# Surrogate-model predictions (not calculations)

Mo(110) (Im-3m)/BaPdS2(110) (Cmcm) Schottky contact; ML-r2SCAN+rVV10 with HSE06 band edges (remark: this method failed a lab check); Schottky barrier height for electrons: 0.02 eV
MgSO4·4H2O (P1); ML-r2SCAN+rVV10; lattice contribution to the thermal conductivity at 300 K (directional average, single isotope per element, r2SCAN + BTE): 2.30 W/m-K